# Learned estimates of DFT results for known or invented materials (not calculations)

Q: What does ML-DFT-r2SCAN give for Zn2Cd2SeS3 (space group #5)?
A: The electronic permittivity by r2SCAN is 5.74.

Task: estimate the ML-DFT-r2SCAN result for a dilute La dopant in zirconium (Zr) (space group #194).
Answer: heat of solution from its element 0.73 eV